Surrogate-model predictions for real and hypothetical materials (not simulated directly).

I4₁md TaAs(001)/P4/mmm TaRu(101) by ML-r²SCAN+rVV10 (remark: this method failed a lab check) → ideal work of separation 4.97 J/m²
I4/mmm Dy₂O₂Te(101) covered by P3̄m1 Sb₂Te(0001) by ML-r²SCAN+rVV10 with HSE06 band edges (remark: this method failed a lab check; 4f levels left out) → E_c − E_F at the interface 1.63 eV
amorphous Si76Al24 oxynitride with 65% N by ML-r²SCAN+rVV10 (remark: a learned potential made the glass) → Young's modulus 198 GPa
PdCuAl3 in Cmcm by ML-r²SCAN → formation energy per atom -0.46 eV atom⁻¹
amorphous Zr₀.₉₂H₀.₀₈ (2.391 g/cc) by ML-r²SCAN+rVV10 (remark: a learned potential made the glass) → Young's modulus 76 GPa
half-Heusler NbFeSb, Sb-on-Nb antisite defect by ML-r²SCAN+rVV10 with HSE06 band edges (remark: further charges may be stable) → charge-state transition level (+/0) referenced to the VBM 0.74 eV
P4̄2₁m BaTe₃(001) covered by Pm3̄m ZrRh₃(100) by ML-r²SCAN+rVV10 with HSE06 band edges (remark: this method failed a lab check) → E_c − E_F at the interface 0.49 eV
triclinic Mo₇S₂₂ in P1 by ML-r²SCAN+rVV10 → G 17.8 GPa
Mg₂La/AlGaN₂(101̄0) interface by ML-r²SCAN with HSE06 band edges (remark: this method failed a lab check) → E_c − E_F at the interface 1.69 eV
cubic SnSe in Fm3̄m, (111) surface plane by ML-r²SCAN+rVV10 → E_vac − E_F 3.85 eV
orthorhombic CdMnSn₂O₇ in Cmcm, calculated at 300 K by ML-r²SCAN → κ_L (isotopically pure) 5.4 W m⁻¹ K⁻¹
orthorhombic BiSb in Pnma by ML-r²SCAN → G 12.2 GPa
interface of GaAs₁₋ₓPₓ (x = 0.1875) with AlₓGa₁₋ₓAs (x = 0.625) (substrate: In₀.₃₇₅Al₀.₆₂₅As(001)) by ML-HSE06+SOC (remark: this method failed a lab check) → ΔE_c (Al₀.₆₂₅Ga₀.₃₇₅As relative to GaAs₀.₈₁₂₅P₀.₁₈₇₅) 0.35 eV
Ba2SrTeO6 in Fm-3m, Te vacancy, in the growth that favours it most by ML-r²SCAN with HSE06 band edges (remark: further charges may be stable) → defect formation energy with E_F halfway between the VBM and CBM 6.33 eV
amorphous InSnGaOx (In:Sn:Ga = 62:23:15) by ML-r²SCAN (remark: a learned potential made the glass) → static dielectric constant ε_0 15.3
interface of NaₓAg₁₋ₓNbO₃ (x = 0.5) with KₓNa₁₋ₓNbO₃ (x = 0.5) (substrate: NdGaO₃(001)) by an ML model of a dielectric-dependent hybrid+SOC (remark: this method failed a lab check) → ΔE_v (Na₀.₅Ag₀.₅NbO₃ relative to K₀.₅Na₀.₅NbO₃) 0.87 eV
rhombohedral B₇C₆N₇ in R3m by ML-r²SCAN → static k value 7.3
CaSr4Au2O8 in I4/mmm, Ca on Au's site by ML-r²SCAN with HSE06 band edges (remark: further charges may be stable) → charge-state transition level (0/−) referenced to the VBM 1.05 eV
SrBi2Pa2O9 in Cmc21, W on Pa's site, in the growth that favours it most by ML-r²SCAN with HSE06 band edges (remark: further charges may be stable) → defect formation energy with E_F halfway between the VBM and CBM 0.77 eV
PbSnO3/Ba0.5Ca0.5TiO3 on SrSnO3(001) by an ML model of a dielectric-dependent hybrid+SOC (remark: this method failed a lab check) → ΔE_c (Ba₀.₅Ca₀.₅TiO₃ relative to PbSnO₃) -0.15 eV
orthorhombic Fe₆Co₈SiGe in Pmm2 by ML-r²SCAN → unscreened plasma frequency 5.04 eV
hexagonal PrNHCl in P6₃mc, (213̄0) surface plane by ML-RPBE → adsorption energy of atomic hydrogen at the GGA-RPBE level 0.66 eV
orthorhombic Sc₃Mn₂PdGe₃ in Amm2, (010) surface plane by ML-r²SCAN → surface formation energy 1.63 J/m²
BaNb2O6 in P21/c by ML-r²SCAN → electron effective mass m* 1.70 mₑ